To the reader: each result here is what a machine-learned model estimates the named functional would give, not a calculation or measurement. Some random noise has been added.

The entry for the first-neighbour pair formed by a vacant O site and the P-on-Zr substitution in HfZrO4 records the ML-HSE06 neutral-pair binding energy (positive when the pair is more stable than its separate neutral parts) as about 0.94 eV.
The neutral complex binding energy obtained with ML-HSE06 for GeO2 (P3121) with Y at a site normally held by Ge sitting right next to one H atom in an interstitial position is about 4.85 eV.
The pairing energy (isolated neutral defects minus neutral pair, positive if bound) obtained with ML-HSE06 for the Co_i defect in the first coordination shell of Cu at a site normally held by Zn in zinc-blende ZnSe is about 2.6 eV.
The short answer is that the ML-HSE06 capture energy (drop in energy on adding one neutral interstitial to the neutral cluster) for a vacant site bordered by two Sb in substitutional positions in germanium with interstitial Ag attached is about 2.7 eV.
The ML-HSE06 defect-pair binding energy for the nearest-neighbour configuration of a single Cr atom replacing Ge and a single Y atom replacing Si in SiGe (F-43m) (remark: all defects neutral) is about 2.1 eV.
If you need the binding energy (energy released when two neutral defects form a neutral pair) for Mn substituting for Si and interstitial W in adjacent positions in the Si2N2O lattice, ML-HSE06 gives 5.80 eV.
When interstitial Co directly beside La occupying one Si site in SiGe, ordered as zinc blende (the real alloy is random) (remark: all defects neutral) is treated with ML-HSE06, the defect-pair binding energy is about 1.88 eV.
The predicted segregation energy for the Ti_i defect at the buried interface of Cr (bcc)-covered SiGe(001) (remark: an idealized interface), using ML-r2SCAN, is -2.3 eV.
The entry for the nearest-neighbour configuration of As substituting for Cu and C at a site normally held by Cu in Cu2O (Pn-3m) records the ML-HSE06 pair binding energy (energy of the isolated neutral defects minus that of the neutral pair) as 0.5 eV.
Density functional theory with ML-HSE06 puts the pairwise binding energy for BAs (F-43m) containing one C atom in place of a host As atom and a single As vacancy as nearest neighbours (remark: all defects neutral) at 0.76 eV.
